At the ML-r2SCAN level, AlFeMg2O5 [No. 46] shows a largest atomic moment of 3.80 μB.
At the ML-r2SCAN+U level, Ta2Mn3O8 [No. 88] shows a largest atomic moment of 4.2 μB.